Surrogate-model predictions

{"compound": "tetragonal TiAl₃(101)/tetragonal Ba₄Sb₂O(001) stack", "method": "ML-predicted r²SCAN+rVV10", "remark": "this method failed a lab check: work of separation", "interfacial work of separation [J/m^2]": 1.2}
{"compound": "orthorhombic ZrGe₂(021)/tetragonal TaAs(103) stack", "method": "ML-predicted r²SCAN+rVV10", "interfacial work of separation [J/m^2]": 1.7}
{"compound": "Al(001) deposited on Sr-terminated cubic perovskite-type SrMoO₃(001)", "method": "ML-predicted r²SCAN+rVV10", "remark": "this method has passed no lab check, and failed one on pairs that react", "interfacial work of separation [J/m^2]": 0.9}
{"compound": "Pm-3m NdHg(111) on P63mc AlN(0001)A", "method": "ML-predicted r²SCAN+rVV10", "remark": "this method failed a lab check: work of separation", "interfacial work of separation [J/m^2]": 2.9}
{"compound": "B1 MgO(100)/rhombohedral CsICl₂(112̄0) stack", "method": "ML-predicted r²SCAN+rVV10", "interfacial work of separation [J/m^2]": 0.3}
{"compound": "bct In(001)/cubic V₃Si(100) stack", "method": "ML-predicted r²SCAN+rVV10", "interfacial work of separation [J/m^2]": 2.4}
{"compound": "tetragonal TiGa₃(112)/rhombohedral PdCoO₂(011̄5) stack", "method": "ML-predicted r²SCAN+rVV10", "interfacial work of separation [J/m^2]": 3.1}
{"compound": "ζ-Fe2N-type W₂C(101)/orthorhombic V₆Si₅(011) stack", "method": "ML-predicted r²SCAN+rVV10", "interfacial work of separation [J/m^2]": 4.7}
{"compound": "cubic LiZn(111)/trigonal MgI₂(0001) stack", "method": "ML-predicted r²SCAN+rVV10", "remark": "this method failed a lab check: work of separation", "interfacial work of separation [J/m^2]": 0.3}
{"compound": "hexagonal TiB₂(101̄1)/hexagonal Dy(0001) stack", "method": "ML-predicted r²SCAN+rVV10", "interfacial work of separation [J/m^2]": 3.4}
{"compound": "hexagonal K₃As(0001)/rhombohedral ZnTiO₃(0001) stack", "method": "ML-predicted r²SCAN+rVV10", "interfacial work of separation [J/m^2]": 1}
{"compound": "hexagonal Tc(101̄0)/hexagonal Re(0001) stack", "method": "ML-predicted r²SCAN+rVV10", "interfacial work of separation [J/m^2]": 5.5}
{"compound": "tetragonal Sn(110)/fcc Cu(100) stack", "method": "ML-predicted r²SCAN+rVV10", "interfacial work of separation [J/m^2]": 2.1}
{"compound": "Pnma Ni2Si(100) on Im-3m Nb(110)", "method": "ML-predicted r²SCAN+rVV10", "interfacial work of separation [J/m^2]": 4.2}
{"compound": "monoclinic TaTe₂(201̄)/cubic Nb₃Sn(111) stack", "method": "ML-predicted r²SCAN+rVV10", "interfacial work of separation [J/m^2]": 2.1}
{"compound": "Sc(0001) deposited on Ti-terminated 211 MAX-type Ti₂AlN(0001)", "method": "ML-predicted r²SCAN+rVV10", "remark": "this method has passed no lab check, and failed one on pairs that react", "interfacial work of separation [J/m^2]": 3.6}